Surrogate-model predictions

ML-estimated HSE06 predicts that As on Ge's site next to Li on Ge's site in rutile GeO2 has a defect-pair binding energy for As_Ge(+1) + Li_Ge(-3) → As_Ge–Li_Ge(-2) of 1.45 eV.

ML-predicted HSE06 predicts that the nearest-neighbour pair of a single C atom replacing O and Ca at a site normally held by In in bixbyite In2O3 has a reaction energy gain for C_O(+4) + Ca_In(-1) → C_O–Ca_In(+3) of 1.85 eV.

ML-HSE06 predicts that the Re_Ga-Co_i pair in wurtzite GaN (space group P63mc) has a stabilization energy of the pair in Re_Ga(+2) + Co_i(+1) → Re_Ga–Co_i(+3) of -0.82 eV.

ML-estimated HSE06 predicts that a nearest-neighbor pair of tin substituting for hafnium and indium in place of one silicon atom in hafnon, HfSiO4 has a defect-pair binding energy for In_Si(+1) + Sn_Hf(0) → In_Si–Sn_Hf(+1) of 0.33 eV.

ML-HSE06 gives the Na_Ca-Ni_i pair in fluorite CaF2 an energy lowering upon pairing, Na_Ca(0) + Ni_i(+2) → Na_Ca–Ni_i(+2) of 1.7 eV.

ML-estimated HSE06 gives a complex of a S_O substitution and Y in place of one Hf atom in monoclinic HfO2 a binding energy associated with S_O(+2) + Y_Hf(-1) → S_O–Y_Hf(+1) of 0.74 eV.

ML-HSE06 predicts that Be at an interstitial site and the S-on-O substitution on neighbouring sites in α-quartz SiO2 has a binding energy for E_F pinned at mid-gap of 0.11 eV.

ML-predicted HSE06 gives a nearest-neighbor pair of substitutional niobium on the cadmium sublattice and an Al_Cd substitution in zinc-blende CdTe (space group F-43m) a binding energy, neutral complex from neutral partners of 0.05 eV.

ML-predicted HSE06 gives the 1NN complex of one Mn atom in an interstitial position with one La atom in place of a host Ga atom in β-Ga2O3 a charge-neutral pair binding energy of 0.11 eV.

surrogate HSE06 predicts that a nearest-neighbor pair of a fluorine atom at an interstitial site and silicon substituting for boron in cubic BAs (space group F-43m) has a neutral-state association energy of 2.54 eV.

estimated HSE06 gives the Ag-on-Si substitution in the first coordination shell of an interstitial F atom in 4H-SiC a binding energy of the complex formed via Ag_Si(-1) + F_i(+1) → Ag_Si–F_i(0) of 1.59 eV.

ML-HSE06 gives the Ag_Si-C_i pair in diamond cubic Si (space group Fd-3m) a pair binding energy for a Fermi level at the valence band's top of 1.21 eV.

ML-HSE06 gives C substituting for O with the Zr_Y substitutional defect as its nearest neighbour in bixbyite Y2O3 a binding energy (positive if they attract) (Fermi level at the conduction band's bottom) of 0.45 eV.

ML-HSE06 gives B replacing a Ga atom paired with interstitial Cr in zinc-blende GaAs a complex binding energy, B_Ga(0) + Cr_i(+2) → B_Ga–Cr_i(+2) of 0.12 eV.

ML-HSE06 predicts that selenium on the nitrogen site beside a sodium atom occupying a boron site in h-BN (space group P63/mmc) has a binding energy with pair and constituents neutral of 5.71 eV.

ML-estimated HSE06 gives Al substituting for Zr and a single B atom replacing Hf on neighbouring sites in HfZrO4 (space group Pc) (an ordered alloy) a binding energy when E_F lies at the conduction band's bottom of 0.02 eV.

surrogate HSE06 predicts that Br on N's site next to interstitial Cl in wurtzite AlN has a binding energy (positive if they attract) (Br_N(0) + Cl_i(-1) → Br_N–Cl_i(-1)) of 0.57 eV.

ML-estimated HSE06 gives a vacant Se site beside substitutional Ag on the W sublattice in 2H-WSe2 a binding energy (positive if they attract) (Ag_W(-1) + v_Se(0) → Ag_W–v_Se(-1)) of 1.44 eV.

ML-predicted HSE06 predicts that Sr at an Al site paired with an extra, interstitial H atom in theta-Al2O3 (space group C2/m) has a binding energy, neutral complex from neutral partners of 5.37 eV.

estimated HSE06 gives the first-neighbour pair formed by an interstitial Cu atom and Ag on the C sublattice in diamond a binding energy (positive if they attract) (Ag_C(-1) + Cu_i(+1) → Ag_C–Cu_i(0)) of 3.4 eV.

ML-predicted HSE06 gives the Sr-on-In substitution as a nearest neighbour of Ca substituting for In in zinc-blende InP a complex binding energy with E_F at the conduction band's bottom of -0.33 eV.

surrogate HSE06 gives an interstitial Li atom and substitutional Al on the Si site side by side in β-Si3N4 a binding energy of the pair in charge state 0 of 0.77 eV.

ML-HSE06 predicts that Sr on Si's site next to interstitial Li in SiGe, ordered as zinc blende (the real alloy is random) has a binding energy (Fermi level at the valence band's top) of 0.5 eV.

surrogate HSE06 gives the F interstitial in the first coordination shell of an interstitial Cu atom in diamond-cubic Ge a neutral binding energy of 1.21 eV.